{"formula": "LiRh₃Ge₆", "sg": "#164", "case": "(101̄0) surface", "xc": "ML-r²SCAN", "work function [eV]": 4.14}